Estimates from a network trained on simulations for known or invented materials (not calculations):

SrZnCuSn5Pt14 (Fmmm) was studied in ML-r2SCAN, where its rms Fermi velocity equals 4.67 ×10⁵ m/s.